{"formula": "V2C on ZnO(0001)", "xc": "ML-r²SCAN with HSE06 band edges", "remark": "this method failed a lab check", "Schottky barrier to the conduction band [eV]": -0.51}